| crystal | symmetry | theory | result |
|---|---|---|---|
| SrPa3O4 | Pm-3m | ML-r2SCAN | density of states at the Fermi level 0.60 per eV per atom |
| Ti24W32C39 | R3m | ML-r2SCAN | ε2^inter(5 eV) 12.7 |
| YMgZnAlSe5 | P3m1 | ML-r2SCAN | speed of sound (longitudinal) 4.28 km s⁻¹ |
| CaHgAs4H12F12 | P-421m | ML-r²SCAN+rVV10 and HSE06 | ionic contribution to the dielectric constant 3.90 |